Machine-learning estimates, not calculations

At the ML-r²SCAN+rVV10 level, NiGe(210) with a Li(110) overlayer (remark: this method has passed no lab check, and failed one on pairs that react) shows a work of interfacial separation per unit area of 2.11 J/m².

At the ML-r²SCAN+rVV10 level, Pt2Si(112)/CoF2(100) (remark: this method failed a lab check: work of separation) shows an interface separation energy of 0.64 J/m².

According to ML-r²SCAN+rVV10, P6/mmm TaB2(10-12) on Immm Ti3B4(001) has an interface separation energy of 4.85 J/m².

According to ML-r²SCAN+rVV10, MoB(110) with a Cr(110) overlayer (remark: this method has passed no lab check, and failed one on pairs that react) has a work of interfacial separation per unit area of 3.89 J/m².

According to ML-r²SCAN+rVV10, TbMg(100)/Ta2GaC(0001) has an interface separation energy of 3.31 J/m².

According to ML-r²SCAN+rVV10, P-31m PbSb2O6(10-11) on I41/a BaMoO4(101) has an interface separation energy of 0.81 J/m².

According to ML-r²SCAN+rVV10, C2/c Cu6Sn5(100) on I-42d SiO2(100) (remark: this method failed a lab check: work of separation) has an interface separation energy of 1.77 J/m².

At the ML-r²SCAN+rVV10 level, NiWO4(120)/YTaO4(001) shows an interface separation energy of 1.49 J/m².

According to ML-r²SCAN+rVV10, R-3m Sb(0001) on P-3m1 CaMg2As2(0001) (remark: this method failed a lab check: work of separation) has an interface separation energy of 0.61 J/m².

According to ML-r²SCAN+rVV10, SrNbO3(100)/CoGe2(201) has an interface separation energy of 2.22 J/m².

According to ML-r²SCAN+rVV10, P6/mmm YGa2(0001) on P63/mmc Ti2GaC(0001) has an interface separation energy of 3.97 J/m².

At the ML-r²SCAN+rVV10 level, P4/nmm BiOBr(001) on P-3m1 SrZn2P2(10-11) shows an interface separation energy of 0.45 J/m².